A fitted model's guesses for real and hypothetical materials.

According to ML-r2SCAN shifted to the HSE06 gap, BeSiN2 (beryllium silicon nitride) (Pbca) has an optical constant n at 589 nm of 2.03.

According to ML-r2SCAN+U shifted to the HSE06 gap, Lu2MnBeO5 (Cm) has an optical constant n at 589 nm of 1.99.

At the ML-r2SCAN shifted to the HSE06 gap level, La2 O5 Sr1 Zn1 (I4/mcm) shows an optical constant n at 589 nm of 2.05.

According to ML-r2SCAN+U+rVV10 shifted to the HSE06 gap, Cl6 Cs1 Li1 V1 (P312) has an optical constant n at 589 nm of 1.89.

At the ML-r2SCAN+rVV10 shifted to the HSE06 gap level, Ce1 Cl6 Cs1 (P-31c) shows an optical constant n at 589 nm of 1.92.

According to ML-r2SCAN+rVV10 shifted to the HSE06 gap, F6 O2 P1 V1 (P-1) has an optical constant n at 589 nm of 1.65.

According to ML-r2SCAN+rVV10 shifted to the HSE06 gap, Ag2GeSe2S (Cmc21) has an optical constant n at 589 nm of 3.16.

At the ML-r2SCAN shifted to the HSE06 gap level, Ba1 Cu3 O12 Pt4 (Im-3) shows an optical constant n at 589 nm of 3.27.

According to ML-r2SCAN+rVV10 shifted to the HSE06 gap, Br1 Cl4 Rb1 (C2/c) has an optical constant n at 589 nm of 2.04.

At the ML-r2SCAN+U shifted to the HSE06 gap level, Ca2 Fe1 O6 Sb1 (P2_1/m) shows an optical constant n at 589 nm of 2.09.

According to ML-r2SCAN shifted to the HSE06 gap, Cu1 Ni1 O8 Tc2 (C2/c) has an optical constant n at 589 nm of 2.58.

At the ML-r2SCAN shifted to the HSE06 gap level, Na2Pt(OH)6 (sodium hexahydroxyplatinate(IV)) (R-3) shows an optical constant n at 589 nm of 1.79.

At the ML-r2SCAN+rVV10 shifted to the HSE06 gap level, C18H11F3O2 (P1) shows an optical constant n at 589 nm of 1.88.

According to ML-r2SCAN+rVV10 shifted to the HSE06 gap, Au1 Rb1 Se2 (P4/mbm) has an optical constant n at 589 nm of 3.36.

According to ML-r2SCAN+rVV10 shifted to the HSE06 gap, Mg2 S1 Sb2 Sr2 (I4/mmm) has an optical constant n at 589 nm of 3.66.

According to ML-r2SCAN+rVV10 shifted to the HSE06 gap, Au1 B1 Se2 (P1) has an optical constant n at 589 nm of 3.24.